ML-r²SCAN+rVV10 gives BiSe2 (100) (C2/m) on top of BaSiO3 (100) (Pm-3m) a shortest interfacial contact distance of 2.30 Å.
ML-r²SCAN+rVV10 gives Ti2AlN (10-10) (P63/mmc) on top of NdTe (100) (Fm-3m) a shortest interfacial contact distance of 2.72 Å.
ML-r²SCAN+rVV10 predicts that Ba2ZrS4 (001) (I4/mmm) on top of ZnAl2Se4 (100) (I-4) has a shortest interfacial contact distance of 3.19 Å.
ML-r²SCAN+rVV10 predicts that AlP (110) (F-43m) on top of HgCdTe2 (001) (P-4m2) [zincblende (100)] has a shortest interfacial contact distance of 2.57 Å.